ML estimates for possibly hypothetical materials (not calculations).

- Cu<sub>2</sub>NbGd<sub>9</sub>La<sub>3</sub>CsS<sub>22</sub> in P-1, triclinic: ML-r2SCAN meta-GGA electron band mass 4.4 m₀
- glassy silicon magnesium titanium oxynitride (Si<sub>0.5</sub>Mg<sub>0.36</sub>Ti<sub>0.14</sub>O<sub>1.497</sub>N<sub>0.096</sub>): ML-r2SCAN meta-GGA (remark: a learned potential made the glass) estimated band gap (tail states included) 2.79 eV
- Al<sub>2</sub>CuY<sub>2</sub> in C2/m, monoclinic: ML-r2SCAN meta-GGA incompressibility 73 GPa
- bilayer FeSbS<sub>3</sub>: ML-r2SCAN+rVV10 (remark: this method failed a lab check) reversible work of separation per unit interface area 0.330 J m⁻²
- LaHg3 in P63/mmc, (11-20) surface: ML-r2SCAN meta-GGA E<sub>vac</sub> − E<sub>F</sub> 3.91 eV
- Ga27Sb26N in P1, C on N's site: ML-DD-RSH-CAM (remark: further charges may be stable) acceptor ionization energy (0/−) 0.02 eV
- glassy B<sub>0.45</sub>Si<sub>0.28</sub>Zn<sub>0.27</sub>O<sub>1.51</sub>: ML-r2SCAN with HSE06's shift (remark: a learned potential made the glass; this method failed a lab check) estimated optical band gap (Tauc) 5.19 eV
- Cd<sub>4</sub>SeTe<sub>3</sub> in R3m, rhombohedral, (11-20)-oriented surface, from the bulk band edges: ML-HSE06 hybrid DFT E<sub>vac</sub> − E<sub>VBM</sub> 5.76 eV